{"compound": "C impurity in HCP Co at T = 800 K", "method": "ML-r2SCAN meta-GGA", "grain boundary segregation free energy [eV]": -0.54}
{"compound": "Cu with Sr in solid solution (400 K)", "method": "ML-r2SCAN meta-GGA", "grain boundary segregation free energy [eV]": -2.00}
{"compound": "Pd with Sn in solid solution (700 K)", "method": "ML-r2SCAN meta-GGA", "grain boundary segregation free energy [eV]": -0.23}
{"compound": "Ta in Pd at 400 K", "method": "ML-r2SCAN meta-GGA", "grain boundary segregation free energy [eV]": -0.08}